Q: What does ML-r2SCAN with HSE06 band edges give for Cl on the O site in Ca₂ZrO₄ (space group Pbam) (remark: further charges may be stable)?
A: The charge-state transition level (1+/0) referenced to the VBM is 4.88 eV.